formula & symmetry & case & method & remark & result \\
\hline
hexagonal ordered Al$_{0.5}$Ga$_{0.5}$N & P6$_{3}$mc, hexagonal & paired Al-on-N and N-on-Al antisites, charge: 0 & ML-r2SCAN meta-GGA & - & formation energy of a close antisite pair 13.5 eV \\
amorphous Al50N21Si20La9 oxide & - & - & ML-r2SCAN meta-GGA & a learned potential made the glass & zero-frequency dielectric constant 9 \\